Values estimated by a neural network for real and hypothetical materials

We ran ML-r2SCAN+rVV10 on Ge2O15Sm4V2 (Pnnm) and found that its shear modulus is 52 GPa.

When BaSr4Ru5O15 (P4/mmm) is calculated with ML-r2SCAN+U, the shear modulus is 94 GPa.

We ran ML-DFT (r2SCAN) on KNb2Se4 (Cm) and found that its shear modulus is 23.3 GPa.

When CaCu3Ni3O19Zn12 (P2/c) is calculated with ML-r2SCAN+U, the shear modulus is 62 GPa.